Neither calculated nor measured, every value below is a machine-learned model's estimate of what the named method would find. Some random noise has been added.

Property: separation energy per unit area (after relaxation, impurity kept on the side that minimizes the energy); system: Au(001) on MoB2(10-14) (rhombohedral MoB2 structure) with H at 12.8 atoms per nm² where the two meet (remark: not checked against measurements); estimated r2SCAN value: about 0.37 J/m².
Here the segregation energy (minimum dopant energy over interface sites minus its energy within the semiconductor) for the Zn/Si(110) heterointerface hosting B occupying one Si site (remark: an idealized interface) is given by estimated r2SCAN as -0.3 eV.
With exchange and correlation described by estimated r2SCAN+rVV10, the interfacial work of separation for Nb(110) in contact with orthorhombic perovskite-type LaScO3(010) across an interface containing 6.1e14 F atoms per square centimetre (remark: this method failed a lab check: a work of adhesion's change between two substrates) is about 2.3 J/m².
Note that the estimated r2SCAN+rVV10 film-substrate work of separation (including relaxation, with the impurity remaining on the surface where it is more stable) for the interface between Pb(111) and MoSi2(001) (molybdenum disilicide structure) containing N at an areal density of 13.7 nm^-2 (remark: this method has passed no lab check, and failed one on pairs that react) is about 1.0 J/m2.
Property: neutral binding energy (referenced to the two isolated neutral defects, positive if pairing is favoured); system: C at a site normally held by O adjacent to the Nb_i defect in quartz-type GeO2; estimated HSE06 value: about 5.40 eV.
With exchange and correlation described by estimated r2SCAN, the work of separation (relaxed separated slabs minus the joined interface, per unit area, with the impurity on its preferred side) for the Co(0001)/Ta-ended TaN(10-11) (tungsten carbide structure) interface with S at 2.5 atoms per nm² (remark: not checked against measurements) is 3.5 J/m².
With the estimated HSE06 functional, the binding energy (drop in energy from two distant neutral defects to one neutral pair) for monolayer MoS2 containing Y occupying one Mo site and a single O adatom as nearest neighbours works out to 1.1 eV.
Question: For an interface holding 3.5 atoms/nm² of Cl between Ag(111) and Si-ended A15-type V3Si(111) (remark: not checked against measurements), what is the relaxed work of separation (cost per unit area of detaching the film, with the impurity on the more favourable face) in estimated r2SCAN? Answer: 0.3 J/m2.
For reference, the estimated HSE06 sequential binding energy (energy with which the preformed neutral cluster holds one further neutral interstitial) for one Cl atom in an interstitial position attached to a cluster of one Mg substituted next to a vacancy in Si (Fd-3m) is 3.2 eV.
We consider a substitutional Mg atom at the Si(001) face beneath a layer of CuSe2 (remark: an idealized interface), for which the estimated r2SCAN interface segregation energy is about -3.2 eV.
For Bi on the N sublattice paired with substitutional P on the Si site at nearest-neighbour distance in β-Si3N4 (remark: all defects neutral), the pair binding energy at the estimated HSE06 level of theory is about 0.7 eV.
